# Neural-network predictions (not first-principles results)

ML-r²SCAN+rVV10 run on V2C(010) on AlInP2(112) [zincblende (110)] (remark: this method failed a lab check) finished: work of separation = 2.82 J/m^2